Estimated by a model fitted to DFT

estimated r²SCAN+rVV10 gives the Pm-3m PrHg(111)/Pm-3m NbIr3(100) interface a work of separation of 3.7 J/m².
estimated r²SCAN+rVV10 predicts that R-3 Ba2BiSbO6(0001) on R-3m GaGeTe(0001) has a work of separation of 0.3 J/m².
estimated r²SCAN+rVV10 predicts that the P6_3/mmc Be(0001)/P6_3/mcm Zr5Al3C(0001) interface has a work of separation of 3.2 J/m².
estimated r²SCAN+rVV10 predicts that the Fm-3m Ir(100)/P6_3/mmc Zr(10-10) interface has a work of separation of 6.4 J/m².
estimated r²SCAN+rVV10 gives the R-3c Ga2O3(0001)/F-43m GaSb(111)A interface a work of separation of 0.8 J/m².
estimated r²SCAN+rVV10 gives R-3 Mo3Te4(10-11) on I23 Bi12GeO20(100) (remark: this method failed a lab check: work of separation) a work of separation of 0.5 J/m².
estimated r²SCAN+rVV10 predicts that Pnma Ir2Si(010) on R3m RbIO3(11-20) (remark: this method failed a lab check: work of separation) has a work of separation of 1.1 J/m².
estimated r²SCAN+rVV10 predicts that the F-43m NiMnSb(100)/R-3m KNdS2(0001) interface (remark: this method failed a lab check: work of separation) has a work of separation of 0.4 J/m².